Learned estimates of DFT results for materials that may not exist (not first-principles results).

Calculations on Ti on Ta's site in TaON in P21/c (in the growth that favours it most) with ML-r²SCAN with HSE06 band edges (remark: further charges may be stable) yield an energy of defect formation with the Fermi level at the gap centre of 1.52 eV.
With ML-r2SCAN meta-GGA, we obtain for the (211) surface of CsMgF3 in Pm-3m an IP of 7.68 eV.
Calculations on the Co(0001)/rock salt-type LiF(110) interface with ML-r²SCAN+rVV10 with HSE06 band edges yield an electron injection barrier of 6.07 eV.
Calculations on amorphous Al–B–O–N (38.1 at.% Al, 7.3 at.% B, 27.9 at.% O and 26.8 at.% N) with ML-r²SCAN with HSE06's shift (remark: a learned potential made the glass; this method failed a lab check) yield a predicted optical band gap Eg from the Tauc plot of 4.52 eV.